Learned estimates of DFT results for materials that may not exist (not first-principles results).

SnAgTe (space group P-4m2, tetragonal) by ML-r2SCAN meta-GGA -> ratio of bulk to shear moduli (K/G) 4.6
Ag2GeCl6 (space group P-31m, trigonal) by ML-r2SCAN+rVV10 shifted to the HSE06 gap -> limiting efficiency of a 0.5-micrometre-thick solar cell based on the direct absorption spectrum 3 %
MnSiF6 (space group Fm-3m) by ML-r2SCAN meta-GGA -> AU 4
K4BAu3I4N2 (space group Fdd2, orthorhombic) by ML-r2SCAN meta-GGA -> net magnetic moment μ 0.00 μB per atom
B3P2IrPb9O8 (space group I4mm) by ML-r2SCAN+rVV10 -> spin polarization at the Fermi level 8 %
ZnNiAsF (space group P4/nmm, tetragonal) by ML-r2SCAN meta-GGA -> 11 component of the elastic stiffness tensor in Voigt notation 157 GPa
YMg3Zn16Ga8 (space group I4/mmm) by ML-r2SCAN meta-GGA -> root mean square (RMS) electron velocity on the Fermi surface 8 ×10⁵ m/s
lithium titanyl arsenate (LiTiO(AsO4)) (space group Pnma, orthorhombic), (100) surface plane, from the bulk band edges by ML-r2SCAN meta-GGA -> E_vac − E_CBM 4.3 eV
K2GeTeO6 (space group Imma, orthorhombic) by ML-r2SCAN meta-GGA -> atomization energy per atom with SOC 4.1 eV per atom
Ti2CrN3 (space group C2/m, monoclinic) by ML-r2SCAN meta-GGA -> Young's modulus 467 GPa
Au3SrGe (space group I4mm, tetragonal) by ML-r2SCAN meta-GGA -> shear-wave speed cs 1.2 km/s
Cd3HgS4 (space group P-43m, cubic), In at the Cd position (In_Cd) by ML-r2SCAN+rVV10 with HSE06 band edges (remark: further charges may be stable) -> (+/0) thermodynamic transition level below the conduction band edge 0.0 eV
In3Cu24Sn3SbTe2Pt4 (space group P-4m2, tetragonal) by ML-r2SCAN meta-GGA -> solar absorptivity of the opaque material 34 %
Nd5Re2B6 (space group R-3m) by ML-r2SCAN meta-GGA -> AU 0.8
Sr3Mg3Sn2Ni (space group P-62m) by ML-r2SCAN meta-GGA -> AU 0.5
CrV2Te4 (space group Cm) by ML-r2SCAN meta-GGA -> speed of longitudinal sound waves 3.9 km/s